# Approximate values from a learned model for real and hypothetical materials

Calculations on Sn solute in Cu at 550 K with ML-r²SCAN yield an intergranular segregation free energy of -0.62 eV. With ML-r²SCAN, we obtain for O in Cu at 500 K an intergranular segregation free energy of -0.87 eV. With ML-r²SCAN, we obtain for In solute in Ni at 400 K an intergranular segregation free energy of -0.74 eV. Calculations on Ca solute in Ir at 400 K with ML-r²SCAN yield an intergranular segregation free energy of -1.55 eV. Calculations on Ca solute in Ni at 650 K with ML-r²SCAN yield an intergranular segregation free energy of -1.61 eV. Calculations on I in Pt at 500 K with ML-r²SCAN yield an intergranular segregation free energy of -1.06 eV. Calculations on Sr solute in Cu at 850 K with ML-r²SCAN yield an intergranular segregation free energy of -1.93 eV. With ML-r²SCAN, we obtain for Ta solute in Rh at 400 K an intergranular segregation free energy of -0.20 eV. With ML-r²SCAN, we obtain for Mg solute in Cu at 600 K an intergranular segregation free energy of -0.46 eV. Calculations on S solute in Ta at 550 K with ML-r²SCAN yield an intergranular segregation free energy of -2.33 eV. With ML-r²SCAN, we obtain for Nb solute in Ir at 800 K an intergranular segregation free energy of -0.32 eV. Calculations on H in Ni at 500 K with ML-r²SCAN yield an intergranular segregation free energy of -0.29 eV. With ML-r²SCAN, we obtain for F solute in Pt at 800 K an intergranular segregation free energy of -0.59 eV. Calculations on P solute in Ru at 550 K with ML-r²SCAN yield an intergranular segregation free energy of -1.42 eV. With ML-r²SCAN, we obtain for In solute in Ag at 900 K an intergranular segregation free energy of -0.11 eV. With ML-r²SCAN, we obtain for Te solute in Cu at 650 K an intergranular segregation free energy of -0.94 eV. With ML-r²SCAN, we obtain for Ga in Au at 600 K an intergranular segregation free energy of -0.29 eV. Calculations on C in Ni at 900 K with ML-r²SCAN yield an intergranular segregation free energy of -0.79 eV. Calculations on As in Ni at 800 K with ML-r²SCAN yield an intergranular segregation free energy of -0.62 eV. With ML-r²SCAN, we obtain for Y solute in Ni at 750 K an intergranular segregation free energy of -1.68 eV. With ML-r²SCAN, we obtain for Os solute in W at 600 K an intergranular segregation free energy of -1.23 eV. Calculations on V solute in Al at 750 K with ML-r²SCAN yield an intergranular segregation free energy of -0.22 eV. With ML-r²SCAN, we obtain for F solute in hcp Co at 600 K an intergranular segregation free energy of -1.13 eV. Calculations on Zn in Mo at 550 K with ML-r²SCAN yield an intergranular segregation free energy of -0.56 eV.